Estimated by a model fitted to DFT

{"formula": "cubic Y2O3", "sg": "Ia-3", "case": "Na atom at an interstitial site beside Mn on the Y site", "xc": "ML-estimated HSE06", "pair binding energy (Mn_Y(-1) + Na_i(+1) → Mn_Y–Na_i(0)) [eV]": 0.75}
{"formula": "fcc Ir", "case": "vacancy-mediated W_Ir (V_Ir partner)", "xc": "estimated r2SCAN", "migration barrier [eV]": 2.6}
{"formula": "rhombohedral LaAlO3", "case": "one Sn atom in place of a host La atom and As at a site normally held by O side by side", "xc": "ML-estimated HSE06", "remark": "shallow levels aren't counted", "transition level for +2/+1 relative to the VBM [eV]": 2.08}
{"formula": "CuAu-I ordered InGaAs2", "case": "potassium atom occupying an indium site beside potassium on the gallium site, an ordered alloy", "xc": "surrogate HSE06", "binding energy (positive if they attract) (K_Ga(0) + K_In(0) → K_Ga–K_In(0)) [eV]": 0.72}
{"formula": "zinc-blende AlAs", "case": "substitutional Be on the Al site next to a single Fe atom replacing Al", "xc": "ML-predicted HSE06", "remark": "shallow levels aren't counted", "location of ε(-1/-2) above the valence band edge [eV]": 1.42}
{"formula": "α-quartz SiO2", "case": "Fe substituting for Si with substitutional C on the Si site as its nearest neighbour", "xc": "estimated HSE06", "remark": "shallow levels aren't counted", "transition level for +1/0 relative to the VBM [eV]": 0.99}
{"formula": "alpha-quartz GeO2", "sg": "P3121", "case": "Hf on Ge's site next to La on Ge's site", "xc": "ML-estimated HSE06", "binding energy in the neutral charge state [eV]": 0.48}
{"formula": "cubic BN", "case": "Ga-on-B substitution adjacent to P substituting for B", "xc": "surrogate HSE06", "remark": "shallow levels aren't counted", "0/-1 level relative to the VBM [eV]": 5.43}
{"formula": "alpha-Al2O3", "case": "nearest-neighbour pair of W substituting for Al and Ga occupying one Al site", "xc": "estimated HSE06", "stabilization energy of the pair in Ga_Al(0) + W_Al(+2) → Ga_Al–W_Al(+2) [eV]": -0.03}
{"formula": "silicon", "case": "Ag in place of one Si atom paired with a Cl interstitial", "xc": "ML-predicted HSE06", "remark": "shallow levels aren't counted", "transition level above valence band (0/-1) [eV]": 0.9}
{"formula": "wurtzite AlN", "case": "Ni_i interstitial paired with a nickel interstitial", "xc": "estimated HSE06", "remark": "shallow levels aren't counted", "charge transition level (+2/+1) below the conduction band minimum [eV]": 3.62}
{"formula": "Hf0.5Zr0.5O2 in hafnia's polar orthorhombic form, with Hf and Zr in alternate (001) planes", "case": "Be on the Hf sublattice as a nearest neighbour of Mg on the Hf sublattice", "xc": "estimated HSE06", "binding energy (positive if they attract) (Fermi level at mid-gap) [eV]": -0.34}
{"formula": "bulk 2H-MoS2", "case": "nearest-neighbour configuration of substitutional As on the S site and the Mn-on-Mo substitution", "xc": "ML-estimated HSE06", "binding energy evaluated at mid-gap [eV]": 0.37}
{"formula": "4H-SiC", "sg": "P63mc", "case": "interstitial O beside As in place of one C atom", "xc": "ML-predicted HSE06", "pair binding energy at total charge +1 [eV]": -0.13}
{"formula": "zinc-blende SiGe", "sg": "F-43m", "case": "Mg_Si substitutional defect as a nearest neighbour of one P atom in place of a host Ge atom, an ordered alloy", "xc": "ML-predicted HSE06", "pair binding energy for a Fermi level at mid-gap [eV]": 1.34}
{"formula": "monoclinic HfO2", "sg": "P21/c", "case": "1NN complex of the In-on-Hf substitution with the Mn_i defect", "xc": "ML-estimated HSE06", "remark": "shallow levels aren't counted", "ε(+2/+1) − E_V [eV]": 2.24}
{"formula": "ZrO2", "case": "Sn on the Zr site paired with a Zr vacancy with charge -4, tetragonal", "xc": "ML-estimated r2SCAN", "migration barrier [eV]": 2.99}
{"formula": "zinc-blende GaAs", "case": "nearest-neighbor pair of a cobalt atom at an interstitial site and an In_Ga substitution", "xc": "ML-HSE06", "binding energy (positive if they attract) (Fermi level at the conduction band's bottom) [eV]": 0}
{"formula": "wurtzite GaN", "sg": "P63mc", "case": "nearest-neighbor pair of an extra, interstitial Be atom and N in place of one Ga atom", "xc": "ML-estimated HSE06", "remark": "shallow levels aren't counted", "+2/+1 level, VBM-referenced [eV]": 1.23}
{"formula": "ZnSe", "sg": "F-43m", "case": "I_Se–V_Se complex with charge +1, zinc-blende", "xc": "ML-r2SCAN", "long-range migration barrier [eV]": 2.34}
{"formula": "α-SnO", "sg": "P4/nmm", "case": "complex of one Mg atom in place of a host Sn atom and As substituting for Sn at nearest-neighbour separation", "xc": "estimated HSE06", "remark": "shallow levels aren't counted", "+1/-1 transition level relative to the CBM (downward) [eV]": 0.35}
{"formula": "In2O3", "case": "I substituting O and migrating via a O vacancy [+3], bixbyite", "xc": "ML-estimated r2SCAN", "activation energy for migration [eV]": 2.56}
{"formula": "wurtzite ZnO", "case": "complex of Ag substituting for Zn and a vacant O site", "xc": "estimated HSE06", "fixed-charge binding energy for Ag_Zn(-1) + v_O(+2) → Ag_Zn–v_O(+1) [eV]": 1.71}
{"formula": "diamond-cubic Ge", "case": "P on Ge's site next to interstitial Cl", "xc": "ML-HSE06", "complex binding energy, P_Ge(+1) + Cl_i(0) + e⁻ → P_Ge–Cl_i(0) [eV]": 0.68}
{"formula": "cubic CdTe", "case": "P_Cd-S_Te pair", "xc": "surrogate HSE06", "binding energy (positive if they attract) (Fermi level at the valence band's top) [eV]": 0.3}
{"formula": "Si2N2O", "sg": "Cmc21", "case": "Ni_i defect and Ca at a site normally held by Si side by side", "xc": "surrogate HSE06", "binding energy (positive if they attract) (Ca_Si(-2) + Ni_i(0) → Ca_Si–Ni_i(-2)) [eV]": 0.59}
{"formula": "cubic Sc2O3", "sg": "Ia-3", "case": "Hf in place of one Sc atom next to La substituting for Sc", "xc": "surrogate HSE06", "fixed-charge binding energy for Hf_Sc(+1) + La_Sc(+1) → Hf_Sc–La_Sc(+2) [eV]": -0.12}
{"formula": "β-Ga2O3", "case": "arsenic replacing an oxygen atom paired with a hafnium atom occupying a gallium site", "xc": "estimated HSE06", "remark": "shallow levels aren't counted", "transition level above valence band (+1/0) [eV]": 2.15}
{"formula": "ZrSiO4", "sg": "I41/amd", "case": "Ni atom at an interstitial site paired with interstitial Si", "xc": "ML-estimated HSE06", "remark": "shallow levels aren't counted", "transition level above valence band (0/-1) [eV]": 5.48}
{"formula": "rhombohedral LiTaO3", "case": "interstitial As atoms in the +3 charge state", "xc": "estimated r2SCAN", "hopping barrier for long-range diffusion [eV]": 1.8}
{"formula": "HfSiO4", "sg": "I41/amd", "case": "Al_Si-C_Hf pair", "xc": "estimated HSE06", "neutral-state association energy [eV]": 1.26}
{"formula": "cubic BAs", "case": "1NN complex of the Mg_B substitutional defect with one C atom in place of a host As atom", "xc": "ML-HSE06", "binding energy (positive if they attract) (C_As(-1) + Mg_B(-1) + h⁺ → C_As–Mg_B(-1)) [eV]": 0.66}